crystal & space group & method & second-order elastic constant C$_{13}$ [GPa] \\
\hline
KPrCaSe$_3$ & Pm, #6 & ML-r²SCAN+rVV10 & 24 \\
Pd4GaSn & Pnma & ML-r2SCAN & 119 \\